Surrogate-model predictions

1. monoclinic HfO₂, rhenium substituting for hafnium paired with sulfur substituting for oxygen: ML-HSE06 complex binding energy (neutral defects, positive if bound) 0.77 eV
2. Si, indium at a substitutional site paired with palladium at a substitutional site: ML-estimated HSE06 complex binding energy (Fermi level in the middle of the gap, positive if bound) 0.78 eV
3. θ-Al₂O₃ (C2/m, #12), cadmium substituting for aluminum paired with hafnium substituting for aluminum: ML-predicted HSE06 complex binding energy ((Cd_Al–Hf_Al)⁺ formed from Cd_Al⁰ + Hf_Al⁺, positive if bound) 0.18 eV
4. bixbyite In2O3 (Ia-3), Na on In's site next to P on O's site: surrogate HSE06 complex binding energy (neutral defects, positive if bound) 4.67 eV
5. Si2N2O (Cmc21), Ti on Si's site next to a vacancy of N: ML-predicted HSE06 complex binding energy ((Ti_Si–Vac_N)³⁺ formed from Ti_Si⁰ + Vac_N³⁺, positive if bound) 0.53 eV
6. monoclinic ZrO₂, sulfur substituting for oxygen paired with the chromium interstitial: ML-HSE06 complex binding energy (Fermi level at the host's own trapped hole's level, positive if bound) -3.34 eV
7. 4H-SiC, hafnium substituting for silicon paired with the hydrogen interstitial: ML-estimated HSE06 complex binding energy (Fermi level at the valence band maximum, positive if bound) 0.78 eV
8. HfZrO4 (Pc), Al on Hf's site next to interstitial F, an ordered alloy: ML-predicted HSE06 complex binding energy (Fermi level in the middle of the gap, positive if bound) 0.2 eV
9. c-BN, beryllium substituting for boron paired with the fluorine interstitial: ML-predicted HSE06 complex binding energy ((Be_B–Fᵢ)⁰ formed from Be_B⁻ + Fᵢ⁺, positive if bound) 1.71 eV
10. A-La₂O₃, carbon substituting for lanthanum paired with carbon substituting for lanthanum: ML-HSE06 complex binding energy ((C_La–C_La)⁴⁺ formed from C_La²⁺ + C_La²⁺, positive if bound) 1.23 eV
11. low quartz (SiO₂), gallium substituting for silicon paired with the vanadium interstitial: ML-HSE06 complex binding energy (neutral defects, positive if bound) 5.7 eV
12. cubic Sc2O3 (Ia-3), F on O's site next to Y on Sc's site: ML-HSE06 complex binding energy ((F_O–Y_Sc)³⁻ formed from F_O⁻ + Y_Sc²⁻, positive if bound) 0.4 eV
13. InP, sodium substituting for indium paired with the lithium interstitial: ML-HSE06 complex binding energy ((Na_In–Liᵢ)⁰ formed from Na_In⁻ + Liᵢ⁺, positive if bound) 0.59 eV
14. alpha-SnO (P4/nmm, #129), tellurium substituting for oxygen paired with tungsten substituting for tin: ML-HSE06 complex binding energy ((Te_O–W_Sn)⁰ formed from Te_O⁰ + W_Sn⁰, positive if bound) 0.29 eV
15. zinc-blende SiGe, boron substituting for silicon paired with potassium substituting for silicon, an ordered alloy: estimated HSE06 complex binding energy (neutral defects, positive if bound) 1.07 eV
16. diamond-cubic Ge (Fd-3m), In on Ge's site next to interstitial Cu: surrogate HSE06 complex binding energy (Fermi level in the middle of the gap, positive if bound) 0.37 eV